A fitted model's guesses for real and hypothetical materials

ML-DFT (r2SCAN) predicts that crystalline Ir3HfC4 on amorphous ZrO2 with 4.5 O/nm² between them (remark: a learned potential made the glass; this method failed a lab check) has an effective work function (EWF) of 4.17 eV.
ML-DFT (r2SCAN) gives amorphous Al0.48Si0.27La0.17Y0.08O1.635 (remark: a learned potential made the glass) a formation energy per atom (ΔE_f) of -3.25 eV atom⁻¹.
ML-HSE06 on a learned potential's paths predicts that Y migration by the interstitial mechanism in YVO4 [I41/amd] (charge: 3, path: the easiest) has a migration energy of 0.83 eV.
ML-r2SCAN+rVV10 predicts that ZrNiSe5 [#11] has a predicted energy band gap of 0.00 eV.
ML-hybrid DFT (HSE06) gives Zn2SrTe3 [#36] an ε(0) of 10.8.
ML-r2SCAN+rVV10 predicts that a (112)-oriented Bi2La surface [#129] has a surface energy σ of 0.76 J m⁻².
ML-r2SCAN with HSE06's shift predicts that amorphous Sn0.83In0.11Zn0.06Ox (remark: a learned potential made the glass; this method failed a lab check) has a predicted band gap energy by the Tauc method of 2.14 eV.
ML-r2SCAN+rVV10 gives NaSnPO3F(OH) (2L) (remark: this method failed a lab check) an interlayer separation energy of 0.565 J m⁻².
ML-hybrid DFT (HSE06) gives C11H8N2 [#9] a predicted energy band gap of 3.39 eV.
ML-DFT (r2SCAN) gives AuGa10Sc4Ca5 [#216] a predicted energy band gap of 0.00 eV.
ML-DFT (r2SCAN) predicts that the (11-1) surface of La3Dy2Ru2 [C2/c] has an electron work function of 2.63 eV.
ML-DFT (r2SCAN) gives Cd4CaGe3 [#123] a Drude plasma energy ħΩ_p of 3.25 eV.